Surrogate-model predictions

Calculations on migration of the silicon interstitial in tetragonal TiO2 [I4_1/amd] (anatase, q = 0) with ML-predicted HSE06 yield a migration barrier of 1.07 eV. With surrogate r2SCAN, we obtain for diffusion of magnesium-site arsenic via magnesium vacancies in cubic MgO [Fm-3m] (rock-salt, q = -1) a migration barrier of 2.55 eV. With ML-predicted HSE06, we obtain for migration of the bismuth interstitial in orthorhombic HfO2 [Pca2_1] (polar orthorhombic, q = 0) a migration barrier of 1.34 eV. Calculations on diffusion of oxygen-site phosphorus via oxygen vacancies in trigonal La2O3 [P-3m1] (hexagonal, q = -1) with ML-r2SCAN yield a migration barrier of 2.56 eV. Calculations on Sb migration by the interstitial mechanism in YF3 [Pnma] (orthorhombic, charge +1) with estimated r2SCAN yield a migration barrier of 0.87 eV. With surrogate r2SCAN, we obtain for diffusion of silver-site zinc via silver vacancies in cubic Ag [Fm-3m] (fcc) a migration barrier of 0.55 eV. With estimated r2SCAN, we obtain for migration of the ruthenium interstitial in tetragonal InGaAs2 [P-4m2] (ordered zinc-blende, q = +2) a migration barrier of 0.88 eV. Calculations on diffusion of silicon-site arsenic via silicon vacancies in hexagonal SiC [P6_3mc] (4H, q = +3) with estimated r2SCAN yield a migration barrier of 6.18 eV. With ML-estimated HSE06, we obtain for migration of the oxygen interstitial in cubic SiGe [F-43m] (ordered zinc-blende, q = -2) a migration barrier of 1.92 eV. With estimated r2SCAN, we obtain for Mn migration by the interstitial mechanism in HfSiO4 [I41/amd] (zircon-type, charge +4) a migration barrier of 0.79 eV. With ML-predicted r2SCAN, we obtain for migration of the arsenic interstitial in monoclinic ZrO2 [P2_1/c] (monoclinic, q = +3) a migration barrier of 3.07 eV. Calculations on migration of the antimony interstitial in rhombohedral YOF [R-3m] (rhombohedral, q = -1) with ML-predicted r2SCAN yield a migration barrier of 1.19 eV. With ML-estimated r2SCAN, we obtain for diffusion of titanium-site boron via titanium vacancies in hexagonal Ti [P6_3/mmc] (hcp) a migration barrier of 1.17 eV. Calculations on migration of the zirconium interstitial in hexagonal Si3N4 [P6_3/m] (β-phase, q = +1) with surrogate HSE06 yield a migration barrier of 1.02 eV. With ML-estimated r2SCAN, we obtain for diffusion of gallium-site tungsten via gallium vacancies in cubic GaP [F-43m] (zinc-blende, q = 0) a migration barrier of 2.36 eV. With ML-predicted r2SCAN, we obtain for migration of the carbon interstitial in cubic Y3Al5O12 [Ia-3d] (garnet, q = 0) a migration barrier of 1.47 eV. Calculations on Ga migration by the interstitial mechanism in CaF2 [Fm-3m] (fluorite-type, charge +3) with ML-estimated r2SCAN yield a migration barrier of 1.84 eV. Calculations on Ga migration by the vacancy mechanism in Pt [Fm-3m] (fcc, on Pt's site, paired with a vacancy of Pt) with ML-predicted r2SCAN yield a migration barrier of 1.21 eV. With ML-r2SCAN, we obtain for diffusion of oxygen-site tellurium via oxygen vacancies in tetragonal SnO2 [P4_2/mnm] (rutile, q = +2) a migration barrier of 2.73 eV. Calculations on migration of the phosphorus interstitial in cubic GaSb [F-43m] (zinc-blende, q = 0) with ML-estimated r2SCAN yield a migration barrier of 0.51 eV. With ML-r2SCAN, we obtain for migration of the molybdenum interstitial in trigonal GeO2 [P3_121] (α-quartz, q = +2) a migration barrier of 1.08 eV. Calculations on diffusion of oxygen-site silicon via oxygen vacancies in cubic Y2O3 [Ia-3] (bixbyite, q = +2) with ML-estimated HSE06 yield a migration barrier of 2.12 eV. With estimated HSE06, we obtain for migration of the aluminum interstitial in cubic Si [Fd-3m] (diamond-cubic, q = 0) a migration barrier of 1.42 eV. With ML-r2SCAN, we obtain for migration of the antimony interstitial in rhombohedral LaAlO3 [R-3c] (rhombohedral, q = +3) a migration barrier of 1.88 eV. Calculations on migration of the vanadium interstitial in monoclinic Ga2O3 [C2/m] (β-phase, q = +2) with ML-estimated r2SCAN yield a migration barrier of 0.89 eV. Calculations on diffusion of nitrogen-site chromium via nitrogen vacancies in cubic ZrN [Fm-3m] (rock-salt) with ML-r2SCAN yield a migration barrier of 3.69 eV. Calculations on migration of the antimony interstitial in hexagonal WS2 [P6_3/mmc] (bulk 2H, q = +3) with surrogate HSE06 yield a migration barrier of 1.53 eV. With ML-estimated r2SCAN, we obtain for migration of the sulfur interstitial in tetragonal SnO [P4/nmm] (tetragonal, q = -2) a migration barrier of 0.57 eV. Calculations on migration of the calcium interstitial in cubic BAs [F-43m] (zinc-blende, q = +2) with estimated r2SCAN yield a migration barrier of 1.87 eV. With ML-predicted r2SCAN, we obtain for Mn migration by the interstitial mechanism in GaN [P63mc] (wurtzite, charge +3) a migration barrier of 1.33 eV. Calculations on diffusion of carbon-site rhenium via carbon vacancies in cubic C [Fd-3m] (diamond-cubic, q = +1) with surrogate r2SCAN yield a migration barrier of 8.27 eV. With ML-predicted r2SCAN, we obtain for Ru migration by the interstitial mechanism in BN [P63/mmc] (hexagonal, charge 0) a migration barrier of 0.36 eV.